Surrogate-model predictions

We ran estimated r²SCAN+rVV10 on Cmcm CaAg(010) on P63/mmc V2GaC(0001) and found that its ideal work of separation (W_sep) is 2.22 J/m^2.
When Pd4Se(100) covered by V3B2(201) is calculated with estimated r²SCAN+rVV10, the ideal work of separation (W_sep) is 4.37 J/m^2.
We ran estimated r²SCAN+rVV10 on GdScO3(100) covered by Sb2S3(100) and found that its ideal work of separation (W_sep) is 0.68 J/m^2.
We ran estimated r²SCAN+rVV10 on SrPd5(0001) covered by YbHg(110) and found that its ideal work of separation (W_sep) is 3.34 J/m^2.
We ran estimated r²SCAN+rVV10 on CuAlTe2(001) covered by orthorhombic SrZrO3(010) and found that its ideal work of separation (W_sep) is 0.68 J/m^2.
We ran estimated r²SCAN+rVV10 on Pm-3m LuPd(100) on P42/mnm TaO2(100) and found that its ideal work of separation (W_sep) is 2.33 J/m^2.
When Gd3BiO3(001) covered by NaCl(110) is calculated with estimated r²SCAN+rVV10, the ideal work of separation (W_sep) is 0.62 J/m^2.
We ran estimated r²SCAN+rVV10 on Mo5Si3(101) covered by TaB2(0001) and found that its ideal work of separation (W_sep) is 5.05 J/m^2.
When Tl2O(0001) covered by NbAs2(10-1) is calculated with estimated r²SCAN+rVV10 (remark: this method failed a lab check: work of separation), the ideal work of separation (W_sep) is 0.6 J/m^2.
When RbF(100) covered by NdCd(111) is calculated with estimated r²SCAN+rVV10 (remark: this method failed a lab check: work of separation), the ideal work of separation (W_sep) is 0.56 J/m^2.
We ran estimated r²SCAN+rVV10 on Ca3Ti2O7(110) covered by MoP(0001) (remark: this method failed a lab check: work of separation) and found that its ideal work of separation (W_sep) is 1.74 J/m^2.
We ran estimated r²SCAN+rVV10 on P42/mnm ZnSb2O6(100) on P4/nmm LaOCl(001) and found that its ideal work of separation (W_sep) is 0.33 J/m^2.
We ran estimated r²SCAN+rVV10 on Al(100) covered by Ir2Si(100) and found that its ideal work of separation (W_sep) is 4.94 J/m^2.
We ran estimated r²SCAN+rVV10 on IrO2(101) covered by La(001) (remark: this method has passed no lab check, and failed one on pairs that react) and found that its separation work is 4.96 J/m^2.
We ran estimated r²SCAN+rVV10 on InGaP2(001) [zincblende (100)] covered by tetragonal PbTiO3(100) and found that its ideal work of separation (W_sep) is 1.31 J/m^2.
We ran estimated r²SCAN+rVV10 on NiSi2(111) covered by AlB2(0001) and found that its ideal work of separation (W_sep) is 1.71 J/m^2.
We ran estimated r²SCAN+rVV10 on PrHg(110) covered by LaZn5(0001) and found that its ideal work of separation (W_sep) is 2.16 J/m^2.
We ran estimated r²SCAN+rVV10 on InNbO4(010) covered by LiTa3O8(010) and found that its ideal work of separation (W_sep) is 1.76 J/m^2.
When Ti(0001) covered by IrSi(011) is calculated with estimated r²SCAN+rVV10, the ideal work of separation (W_sep) is 4.69 J/m^2.
When Hf(0001) covered by Co2Al9(101) is calculated with estimated r²SCAN+rVV10, the ideal work of separation (W_sep) is 3.97 J/m^2.
When I4/mcm Ta2B(101) on Pm-3m TaIr3(110) is calculated with estimated r²SCAN+rVV10, the ideal work of separation (W_sep) is 7.26 J/m^2.
When LiRhO2(10-14) covered by TaN(11-20) [P-62m] is calculated with estimated r²SCAN+rVV10 (remark: this method failed a lab check: work of separation), the ideal work of separation (W_sep) is 2.33 J/m^2.
When Pm-3m NbO(100) on P3121 BaZnO2(01-12) is calculated with estimated r²SCAN+rVV10 (remark: this method failed a lab check: work of separation), the ideal work of separation (W_sep) is 2.2 J/m^2.
We ran estimated r²SCAN+rVV10 on V2GaC(0001) covered by Hf5Ge3(10-10) and found that its ideal work of separation (W_sep) is 4.64 J/m^2.
We ran estimated r²SCAN+rVV10 on FeAl6(001) covered by NiAl(110) and found that its ideal work of separation (W_sep) is 2.87 J/m^2.
We ran estimated r²SCAN+rVV10 on MgB9N(01-15) covered by Ir(100) (remark: this method failed a lab check: work of separation) and found that its ideal work of separation (W_sep) is 4.44 J/m^2.
We ran estimated r²SCAN+rVV10 on LaCu2(0001) covered by Ru(0001) and found that its ideal work of separation (W_sep) is 3.64 J/m^2.
When In2Ge2O7(111) covered by Li(100) is calculated with estimated r²SCAN+rVV10 (remark: this method failed a lab check: work of separation), the ideal work of separation (W_sep) is 2.82 J/m^2.
When Pmn21 AgCu2PS4(010) on Pmn21 Cu2MgSiS4(010) is calculated with estimated r²SCAN+rVV10, the ideal work of separation (W_sep) is 0.76 J/m^2.
When AlInN2(100) [wurtzite (11-20)] covered by Cu(110) is calculated with estimated r²SCAN+rVV10 (remark: this method failed a lab check: work of separation), the ideal work of separation (W_sep) is 2.11 J/m^2.
We ran estimated r²SCAN+rVV10 on Na2S(110) covered by Cd(0001) (remark: this method failed a lab check: work of separation) and found that its ideal work of separation (W_sep) is 0.5 J/m^2.
When cubic BN(100) covered by tetragonal ZrO2(001) is calculated with estimated r²SCAN+rVV10, the ideal work of separation (W_sep) is 4.43 J/m^2.